Machine-learning estimates, not calculations

| crystal | theory | remark | ideal work of separation [J m-2] |
|---|---|---|---|
| SrAgP(0001) [P63/mmc] covered by Ti3Al(10-10) [P63/mmc] | ML-r2SCAN+rVV10 | this method failed a lab check: work of separation | 2.39 |
| Zr(0001)–WO2(100) (tugarinovite structure) interface | ML-r2SCAN+rVV10 | this method has passed no lab check, and failed one on pairs that react | 3.4 |